Surrogate-model predictions

Within surrogate HSE06, F on Sb's site next to interstitial C in zinc-blende GaSb (space group F-43m) (remark: shallow levels aren't counted) is found to have a ε(+2/0) above the valence band maximum of 0.05 eV.

Within ML-predicted HSE06, the interstitial Sn atom with charge +2 in rutile TiO2 is found to have a long-range migration barrier of 1.4 eV.

Within estimated HSE06, the Re interstitial [+2] in AlAs (space group F-43m) (zinc-blende) is found to have an energy barrier for diffusion (excluding formation) of 1.55 eV.

Within surrogate HSE06, Be on Si's site next to Sb on C's site in 4H-SiC is found to have a binding energy (positive if they attract) (Be_Si(-1) + Sb_C(+1) → Be_Si–Sb_C(0)) of 2.47 eV.